Estimated by a model fitted to DFT

compound, method, remark, work of separation [J/m²]
Sc5Si3(0001) deposited on Nb(110), ML-predicted r2SCAN+rVV10, -, 3.44
Sc3InN(100) deposited on Pd(111), ML-predicted r2SCAN+rVV10, -, 4.31
Fe(110)/paratellurite-structured TeO2(101) interface, ML-predicted r2SCAN+rVV10, this method failed a lab check: a work of adhesion's change between two substrates, 1.8
Fm-3m GdSb(100) on Cmcm ScSi(010), ML-predicted r2SCAN+rVV10, -, 1.51
TiAl3(001) deposited on Na3Sb(0001), ML-predicted r2SCAN+rVV10, this method failed a lab check: work of separation, 0.67
LiZn(110) deposited on CuAlTe2(103), ML-predicted r2SCAN+rVV10, this method failed a lab check: work of separation, 1.28
P21/m ZrSe3(001) on I4/mmm Ba4Sb2O(101), ML-predicted r2SCAN+rVV10, -, 0.66
P-3m1 NiTe2(0001) on Fm-3m CaF2(111), ML-predicted r2SCAN+rVV10, this method failed a lab check: work of separation, 0.29
Ag3Sn(001) deposited on Y3Ge5(010), ML-predicted r2SCAN+rVV10, -, 1.41
LiPd(0001) deposited on Fe3Al2Si4(010), ML-predicted r2SCAN+rVV10, -, 3.3
Ta2B(101) deposited on SrRuO3(100), ML-predicted r2SCAN+rVV10, -, 4.1
P-421c Pd4S(001) on Pm-3m YZn(100), ML-predicted r2SCAN+rVV10, -, 4.85
PtSe2(0001) deposited on TiSb2(110), ML-predicted r2SCAN+rVV10, -, 0.7
La2GeI2(0001) deposited on InAs(111)A, ML-predicted r2SCAN+rVV10, -, 0.22
Fddd TiSi2(111) on P4/mbm Hf3Ge2(110), ML-predicted r2SCAN+rVV10, -, 3.51
Ni2B(101) deposited on Nb3B4(001), ML-predicted r2SCAN+rVV10, -, 5.06
YRh2(110) deposited on Pd4Se(100), ML-predicted r2SCAN+rVV10, -, 3.93
WTe2(001) deposited on Mo2GaC(0001), ML-predicted r2SCAN+rVV10, -, 1.9
I41md TaAs(103) on P2/c ZnWO4(010), ML-predicted r2SCAN+rVV10, this method failed a lab check: work of separation, 0.56
WC(10-11) deposited on Be(10-11), ML-predicted r2SCAN+rVV10, -, 4.3
Pm-3m YPt3(100) on Cmcm CrB(111), ML-predicted r2SCAN+rVV10, -, 4.1
SiTe2(0001) deposited on SnSb2Te4(0001), ML-predicted r2SCAN+rVV10, this method failed a lab check: work of separation, 0.23
YGa2(11-20) deposited on AlF3(0001), ML-predicted r2SCAN+rVV10, this method failed a lab check: work of separation, 0.98
Zr2Si(211) deposited on Ni3S2(10-11), ML-predicted r2SCAN+rVV10, -, 2.71